Q: What does ML-HSE06+SOC give for the interface of InAlP (75% In) with HgS, pseudomorphic on AlAs(001) (remark: this method failed a lab check)?
A: The conduction-band edge of HgS above that of In<sub>0.75</sub>Al<sub>0.25</sub>P is -1.40 eV.

Task: estimate the ML-HSE06+SOC result for In0.875Ga0.125As/AlAs0.125Sb0.875 on In0.75Ga0.25P(110) (remark: this method failed a lab check).
Answer: conduction-band edge of AlAs<sub>0.125</sub>Sb<sub>0.875</sub> above that of In<sub>0.875</sub>Ga<sub>0.125</sub>As 0.60 eV

Q: What does ML-HSE06+SOC give for the interface of In<sub>0.5</sub>Al<sub>0.1875</sub>Ga<sub>0.3125</sub>As with In<sub>0.25</sub>Al<sub>0.5625</sub>Ga<sub>0.1875</sub>As<sub>0.375</sub>Sb<sub>0.625</sub>, pseudomorphic on InP(001) (remark: this method failed a lab check)?
A: The conduction-band edge of In<sub>0.25</sub>Al<sub>0.5625</sub>Ga<sub>0.1875</sub>As<sub>0.375</sub>Sb<sub>0.625</sub> above that of In<sub>0.5</sub>Al<sub>0.1875</sub>Ga<sub>0.3125</sub>As is 0.79 eV.

Task: estimate the ML-HSE06+SOC result for the interface of InAsSb (25% Sb) with InAlAs (25% In), pseudomorphic on GaSb(110) (remark: this method failed a lab check).
Answer: conduction-band edge of In<sub>0.25</sub>Al<sub>0.75</sub>As above that of InAs<sub>0.75</sub>Sb<sub>0.25</sub> 0.58 eV

Q: What does ML-HSE06+SOC give for InP/In0.4375Al0.375Ga0.1875As on GaAs(001) (remark: this method failed a lab check)?
A: The conduction-band edge of In<sub>0.4375</sub>Al<sub>0.375</sub>Ga<sub>0.1875</sub>As above that of InP is 0.18 eV.

Task: estimate the ML-HSE06+SOC result for the interface of Ge with SiGe (28.125% Ge), pseudomorphic on AlAs(110) (remark: this method failed a lab check).
Answer: conduction-band edge of Si<sub>0.71875</sub>Ge<sub>0.28125</sub> above that of Ge -0.29 eV

Q: What does ML-HSE06+SOC give for the interface of GaAsSb (31.25% Sb) with In<sub>0.375</sub>Al<sub>0.5625</sub>Ga<sub>0.0625</sub>As<sub>0.125</sub>P<sub>0.875</sub>, pseudomorphic on GaAs(001) (remark: this method failed a lab check)?
A: The conduction-band edge of In<sub>0.375</sub>Al<sub>0.5625</sub>Ga<sub>0.0625</sub>As<sub>0.125</sub>P<sub>0.875</sub> above that of GaAs<sub>0.6875</sub>Sb<sub>0.3125</sub> is 0.03 eV.

Task: estimate the ML-HSE06+SOC result for the interface of Hg<sub>0.0625</sub>Zn<sub>0.375</sub>Cd<sub>0.5625</sub>S<sub>0.1875</sub>Se<sub>0.8125</sub> with CdMgTe (43.75% Cd), pseudomorphic on GaSb(110) (remark: this method failed a lab check).
Answer: conduction-band edge of Cd<sub>0.4375</sub>Mg<sub>0.5625</sub>Te above that of Hg<sub>0.0625</sub>Zn<sub>0.375</sub>Cd<sub>0.5625</sub>S<sub>0.1875</sub>Se<sub>0.8125</sub> 1.34 eV

Q: What does ML-HSE06+SOC give for the interface of InGaAs (56.25% In) with InAlAs (43.75% In), pseudomorphic on In<sub>0.875</sub>Al<sub>0.125</sub>As(001) (remark: this method failed a lab check)?
A: The conduction-band edge of In<sub>0.4375</sub>Al<sub>0.5625</sub>As above that of In<sub>0.5625</sub>Ga<sub>0.4375</sub>As is 0.63 eV.

Task: estimate the ML-HSE06+SOC result for the interface of AlGaAs (56.25% Al) with AlAsSb (50% Sb), pseudomorphic on In<sub>0.125</sub>Al<sub>0.875</sub>As(001) (remark: this method failed a lab check).
Answer: conduction-band edge of AlAs<sub>0.5</sub>Sb<sub>0.5</sub> above that of Al<sub>0.5625</sub>Ga<sub>0.4375</sub>As -0.17 eV

Q: What does ML-HSE06+SOC give for the interface of InGaAs (25% In) with Al<sub>0.4375</sub>Ga<sub>0.5625</sub>As<sub>0.75</sub>Sb<sub>0.25</sub>, pseudomorphic on In<sub>0.25</sub>Ga<sub>0.75</sub>As(001) (remark: this method failed a lab check)?
A: The conduction-band edge of Al<sub>0.4375</sub>Ga<sub>0.5625</sub>As<sub>0.75</sub>Sb<sub>0.25</sub> above that of In<sub>0.25</sub>Ga<sub>0.75</sub>As is 0.68 eV.

Q: What does ML-HSE06+SOC give for the interface of GaAsSb (87.5% Sb) with ZnSSe (12.5% Se), pseudomorphic on In<sub>0.3125</sub>Ga<sub>0.6875</sub>As(001) (remark: this method failed a lab check)?
A: The conduction-band edge of ZnS<sub>0.875</sub>Se<sub>0.125</sub> above that of GaAs<sub>0.125</sub>Sb<sub>0.875</sub> is -0.21 eV.

Task: estimate the ML-HSE06+SOC result for In0.1875Ga0.8125Sb/In0.3125Al0.6875As0.5625Sb0.4375 on Zn0.125Cd0.875Te(001) (remark: this method failed a lab check).
Answer: conduction-band edge of In<sub>0.3125</sub>Al<sub>0.6875</sub>As<sub>0.5625</sub>Sb<sub>0.4375</sub> above that of In<sub>0.1875</sub>Ga<sub>0.8125</sub>Sb 0.29 eV

Q: What does ML-HSE06+SOC give for the interface of ZnCdSe (31.25% Zn) with ZnMgSe (18.75% Zn), pseudomorphic on CdSe(001) (remark: this method failed a lab check)?
A: The conduction-band edge of Zn<sub>0.1875</sub>Mg<sub>0.8125</sub>Se above that of Zn<sub>0.3125</sub>Cd<sub>0.6875</sub>Se is 0.93 eV.

Task: estimate the ML-HSE06+SOC result for InP/In0.0625Al0.5Ga0.4375As0.8125P0.1875 on AlAs0.8125P0.1875(001) (remark: this method failed a lab check).
Answer: conduction-band edge of In<sub>0.0625</sub>Al<sub>0.5</sub>Ga<sub>0.4375</sub>As<sub>0.8125</sub>P<sub>0.1875</sub> above that of InP 0.46 eV

Task: estimate the ML-HSE06+SOC result for the interface of GaAsSb (62.5% Sb) with InAlAs (25% In), pseudomorphic on In<sub>0.375</sub>Al<sub>0.625</sub>As(001) (remark: this method failed a lab check).
Answer: conduction-band edge of In<sub>0.25</sub>Al<sub>0.75</sub>As above that of GaAs<sub>0.375</sub>Sb<sub>0.625</sub> 0.18 eV

Q: What does ML-HSE06+SOC give for the interface of GaN with Mg<sub>0.25</sub>Cd<sub>0.125</sub>Zn<sub>0.625</sub>O, pseudomorphic on ZnO(0001) (remark: this method failed a lab check)?
A: The conduction-band edge of Mg<sub>0.25</sub>Cd<sub>0.125</sub>Zn<sub>0.625</sub>O above that of GaN is -0.31 eV.

Q: What does ML-HSE06+SOC give for the interface of AlGaSb (93.75% Al) with AlGaSb (81.25% Al), pseudomorphic on GaSb(001) (remark: this method failed a lab check)?
A: The conduction-band edge of Al<sub>0.8125</sub>Ga<sub>0.1875</sub>Sb above that of Al<sub>0.9375</sub>Ga<sub>0.0625</sub>Sb is 0.01 eV.

Task: estimate the ML-HSE06+SOC result for the interface of AlGaAs (31.25% Al) with ZnMgSe (62.5% Zn), pseudomorphic on InP(110) (remark: this method failed a lab check).
Answer: conduction-band edge of Zn<sub>0.625</sub>Mg<sub>0.375</sub>Se above that of Al<sub>0.3125</sub>Ga<sub>0.6875</sub>As 0.21 eV

Q: What does ML-HSE06+SOC give for the interface of InGaP (25% In) with InGaP (56.25% In), pseudomorphic on AlAs<sub>0.75</sub>Sb<sub>0.25</sub>(001) (remark: this method failed a lab check)?
A: The conduction-band edge of In<sub>0.5625</sub>Ga<sub>0.4375</sub>P above that of In<sub>0.25</sub>Ga<sub>0.75</sub>P is -0.08 eV.

Task: estimate the ML-HSE06+SOC result for ZnS0.875Se0.125/AlAs0.875P0.125 on Si0.40625Ge0.59375(001) (remark: this method failed a lab check).
Answer: conduction-band edge of AlAs<sub>0.875</sub>P<sub>0.125</sub> above that of ZnS<sub>0.875</sub>Se<sub>0.125</sub> 0.02 eV

Q: What does ML-HSE06+SOC give for the interface of In<sub>0.5625</sub>Ga<sub>0.4375</sub>As<sub>0.125</sub>P<sub>0.875</sub> with In<sub>0.1875</sub>Al<sub>0.8125</sub>As<sub>0.9375</sub>Sb<sub>0.0625</sub>, pseudomorphic on GaAs(001) (remark: this method failed a lab check)?
A: The conduction-band edge of In<sub>0.1875</sub>Al<sub>0.8125</sub>As<sub>0.9375</sub>Sb<sub>0.0625</sub> above that of In<sub>0.5625</sub>Ga<sub>0.4375</sub>As<sub>0.125</sub>P<sub>0.875</sub> is 0.11 eV.

Q: What does ML-HSE06+SOC give for Al0.625Ga0.375Sb/In0.6875Al0.3125P on GaAs0.25Sb0.75(001) (remark: this method failed a lab check)?
A: The conduction-band edge of In<sub>0.6875</sub>Al<sub>0.3125</sub>P above that of Al<sub>0.625</sub>Ga<sub>0.375</sub>Sb is -0.42 eV.

Q: What does ML-HSE06+SOC give for the interface of Sn with InGaP (50% In), pseudomorphic on Si<sub>0.5</sub>Ge<sub>0.5</sub>(001) (remark: this method failed a lab check)?
A: The conduction-band edge of In<sub>0.5</sub>Ga<sub>0.5</sub>P above that of Sn is 0.16 eV.

Task: estimate the ML-HSE06+SOC result for Ge/Hg0.375Zn0.625S0.3125Te0.6875 on AlAs0.5625Sb0.4375(001) (remark: this method failed a lab check).
Answer: conduction-band edge of Hg<sub>0.375</sub>Zn<sub>0.625</sub>S<sub>0.3125</sub>Te<sub>0.6875</sub> above that of Ge 0.12 eV

Q: What does ML-HSE06+SOC give for the interface of InGaN (12.5% In) with AlN, pseudomorphic on GaN(0001) (remark: this method failed a lab check)?
A: The conduction-band edge of AlN above that of In<sub>0.125</sub>Ga<sub>0.875</sub>N is 1.70 eV.

Task: estimate the ML-HSE06+SOC result for the interface of InGaSb (43.75% In) with In<sub>0.6875</sub>Ga<sub>0.3125</sub>As<sub>0.5</sub>Sb<sub>0.5</sub>, pseudomorphic on InAs<sub>0.9375</sub>Sb<sub>0.0625</sub>(001) (remark: this method failed a lab check).
Answer: conduction-band edge of In<sub>0.6875</sub>Ga<sub>0.3125</sub>As<sub>0.5</sub>Sb<sub>0.5</sub> above that of In<sub>0.4375</sub>Ga<sub>0.5625</sub>Sb -0.48 eV

Task: estimate the ML-HSE06+SOC result for the interface of MgZnO (31.25% Mg) with InGaN (6.25% In), pseudomorphic on ZnO(0001) (remark: this method failed a lab check).
Answer: conduction-band edge of In<sub>0.0625</sub>Ga<sub>0.9375</sub>N above that of Mg<sub>0.3125</sub>Zn<sub>0.6875</sub>O -0.29 eV

Q: What does ML-HSE06+SOC give for the interface of MgSeTe (62.5% Te) with InAlAs (62.5% In), pseudomorphic on GaSb(001) (remark: this method failed a lab check)?
A: The conduction-band edge of In<sub>0.625</sub>Al<sub>0.375</sub>As above that of MgSe<sub>0.375</sub>Te<sub>0.625</sub> is -1.09 eV.

Task: estimate the ML-HSE06+SOC result for the interface of InAlAs (50% In) with In<sub>0.4375</sub>Al<sub>0.375</sub>Ga<sub>0.1875</sub>As, pseudomorphic on In<sub>0.625</sub>Al<sub>0.375</sub>As(001) (remark: this method failed a lab check).
Answer: conduction-band edge of In<sub>0.4375</sub>Al<sub>0.375</sub>Ga<sub>0.1875</sub>As above that of In<sub>0.5</sub>Al<sub>0.5</sub>As -0.15 eV

Task: estimate the ML-HSE06+SOC result for In0.1875Ga0.8125As0.6875Sb0.3125/In0.25Al0.125Ga0.625As on InP(001) (remark: this method failed a lab check).
Answer: conduction-band edge of In<sub>0.25</sub>Al<sub>0.125</sub>Ga<sub>0.625</sub>As above that of In<sub>0.1875</sub>Ga<sub>0.8125</sub>As<sub>0.6875</sub>Sb<sub>0.3125</sub> -0.03 eV

Q: What does ML-HSE06+SOC give for the interface of AlGaP (75% Al) with Al<sub>0.5625</sub>Ga<sub>0.4375</sub>As<sub>0.1875</sub>P<sub>0.8125</sub>, pseudomorphic on GaP(001) (remark: this method failed a lab check)?
A: The conduction-band edge of Al<sub>0.5625</sub>Ga<sub>0.4375</sub>As<sub>0.1875</sub>P<sub>0.8125</sub> above that of Al<sub>0.75</sub>Ga<sub>0.25</sub>P is 0.12 eV.